* manganese yttrium hafnium nitride MnYHf₃N₅ (P4̄m2, #115): ML-r²SCAN energy of cohesion 6.78 eV/atom
* thallium cadmium iodide TlCd₂I₅ (P2₁/m, #11): ML-r2SCAN+rVV10 energy of cohesion 2.19 eV/atom
* magnesium nickel rhodium antimonide MgNiRhSb (P4/mbm, #127): ML-r²SCAN energy of cohesion 3.96 eV/atom
* Hf2N3 (I-43d): ML-r²SCAN energy of cohesion 6.86 eV/atom
* zirconium titanium indium nitride Zr₆Ti₄In₃N₁₃ (Pmm2, #25): ML-r²SCAN energy of cohesion 6.27 eV/atom
* Sr2Ti2SnSi (P4mm): ML-r²SCAN energy of cohesion 3.96 eV/atom
* strontium tantalum oxide SrTa₂O₄ (Pbcm, #57): ML-r2SCAN+rVV10 energy of cohesion 7.20 eV/atom
* Y6Ru6Pd17 (Fm-3m): ML-r²SCAN energy of cohesion 5.01 eV/atom
* intermetallic Ca₃Zn₂Sn₃ (Cmcm, #63): ML-r²SCAN energy of cohesion 2.93 eV/atom
* Zr2Nb12N (P4mm): ML-r2SCAN+rVV10 energy of cohesion 6.71 eV/atom
* intermetallic Eu₂Pt₃Sn₅ (Cmc2₁, #36): ML-r²SCAN energy of cohesion 4.56 eV/atom
* In2MnO4(PO4) (Amm2): ML-r²SCAN energy of cohesion 4.78 eV/atom